{"compound": "CuU2Ge", "space_group": "P21/m", "method": "ML-r²SCAN", "Drude plasma frequency [eV]": 1.90}
{"compound": "β-(Al0.375Ga0.625)2O3/β-Al1.25In0.25Ga0.5O3 heterostructure, pseudomorphic on β-Al0.25In0.5Ga1.25O3(001)", "method": "an ML model of a dielectric-dependent hybrid with spin–orbit coupling", "remark": "this method failed a lab check", "valence band offset ΔE_v (positive if lower in β-Al1.25In0.25Ga0.5O3) [eV]": 0.20}
{"compound": "Pt2YGe2", "space_group": "I4/mmm", "method": "ML-r²SCAN", "electron-phonon resistivity at 300 K [μΩ cm]": 33.9}
{"compound": "1L-HfS2/Tl(0001)", "method": "ML-r2SCAN+rVV10", "unrelaxed work of separation W_sep [J/m^2]": 0.56}
{"compound": "amorphous AlSiPON (17.1 at.% Al, 14.6 at.% Si, 10 at.% P, 15.8 at.% O and 42.6 at.% N)", "method": "ML-r2SCAN+rVV10", "remark": "a learned potential made the glass", "Young's modulus (Y) [GPa]": 206}
{"compound": "In3Pd6Ni", "space_group": "P21/m", "method": "ML-r²SCAN", "Drude plasma frequency [eV]": 3.71}
{"compound": "SnCdK6Sb4 (001)", "space_group": "P21/m", "method": "ML-r²SCAN", "surface energy per unit area [J/m^2]": 0.19}
{"compound": "amorphous Si49S25Sb13Te13", "method": "ML-r2SCAN+rVV10", "remark": "a learned potential made the glass", "density (d) [g/cm³]": 3.37}
{"compound": "GaLaO3", "space_group": "R-3c", "system": "N_O", "method": "ML-HSE", "remark": "further charges may be stable", "(0/−) CTL above the VBM [eV]": 1.89}
{"compound": "TiLi2S3", "space_group": "Fddd", "method": "ML-r2SCANh", "remark": "without LO-TO splitting", "ω_max(Γ) [cm^-1]": 403}
{"compound": "Ni2CoFe", "space_group": "Cmmm", "system": "neutral Vac_Ni, Ni-rich conditions", "method": "ML-r²SCAN", "defect formation enthalpy ΔH_f [eV]": 1.91}
{"compound": "Al2La4O9", "space_group": "P21/c", "system": "vanadium incorporated on the Al sublattice", "method": "ML-DD-RSH-CAM", "remark": "further charges may be stable", "(0/−) CTL above the VBM [eV]": 5.42}
{"compound": "SrNa3B5O10", "space_group": "P-1", "method": "ML-r2SCAN+U", "estimated energy gap [eV]": 5.11}
{"compound": "Mg4ZnS5", "space_group": "P21", "method": "ML-r2SCAN+rVV10", "remark": "without LO-TO splitting", "ω_max(Γ) [cm^-1]": 373}
{"compound": "Sc2PdO4", "space_group": "P21/c", "system": "H_i", "method": "ML-DD-RSH-CAM", "remark": "further charges may be stable", "(+/0) CTL above the VBM [eV]": 2.68}
{"compound": "Ti2Pt9Zn", "space_group": "P4/mmm", "method": "ML-r²SCAN", "estimated energy gap [eV]": 0.00}
{"compound": "1L-α-In2Se3 (tetrahedral In down)/PdBi2", "method": "ML-r2SCAN+rVV10", "unrelaxed work of separation W_sep [J/m^2]": 0.32}
{"compound": "Sc6SbSe2S3", "space_group": "C2/m", "method": "ML-r2SCAN+rVV10, quasi-harmonic to first order", "mean linear thermal expansion coefficient at room temperature from r2SCAN [10⁻⁶/K]": 12.6}
{"compound": "Fm-3m Ag(100) contact to R-3c GaF3(01-12)", "method": "ML-r2SCAN+rVV10 with HSE06 band edges", "remark": "this method failed a lab check", "n-type barrier height [eV]": 0.39}
{"compound": "ScIr2/GaN(10-10) stack", "method": "ML-r2SCAN with HSE06 band edges", "remark": "this method failed a lab check", "n-type barrier height [eV]": 1.29}
{"compound": "SnAg2BeB2Se7", "space_group": "P-1", "method": "ML-r2SCAN+rVV10", "r2SCAN-BTE orientationally averaged lattice thermal conductivity at room temperature in the isotopically pure limit [W/m-K]": 0.76}
{"compound": "Pm-3m TiRu(100) contact to Pbam Bi2Al4O9(100)", "method": "ML-r2SCAN+rVV10 with HSE06 band edges", "remark": "this method failed a lab check", "n-type barrier height [eV]": 0.77}
{"compound": "C14Cs12N2O5", "space_group": "Cmc21", "method": "ML-HSE", "estimated energy gap [eV]": 2.75}
{"compound": "F-43m GaSb(110)/I-42d CuInS2(110) junction", "method": "ML-r2SCAN+rVV10 with HSE06 band edges", "valence band offset ΔE_v (positive if lower in CuInS2) [eV]": 0.85}